These calculated values have been blurred a little, so none is exact

Calculations on migration of the O(C)–V(C) pair in SiC (silicon carbide) (F-43m) (3C, charge state +2) with approximate DFT-r2SCAN yield an E_mig for 3D diffusion of 5 eV. With approximate DFT-HSE06, we obtain for Mg on Ga's site next to a vacancy of Ga in zinc-blende GaP (F-43m) (remark: Mg_Ga–v_Ga(-1) can rearrange into a lower defect; Mg_Ga–v_Ga can rearrange into a lower defect) a (-/2-) defect level above the top of the valence band of 0.9 eV.